Estimates, from a fitted model

compound | ML-estimated Young's modulus [GPa]
NdMn0.98Ag1.02Si2 | 159
Ti0.8Ni0.2B1.97 | 498
Sn2Sr | 52
Lu0.98Pd2Sn2.02 | 80
VTiZrNbHfSi5 | 265
Bi1.5Cr0.5Te3 | 48.7
GdAl2.89Ge0.11 | 123
Hf2Sm2O7 | 235